Predictions of a model fitted to DFT for materials that may not exist:

We ran ML-PBEsol on U2Ti3Si4 (space group P21/c) and found that its formation energy is -0.57 eV/atom.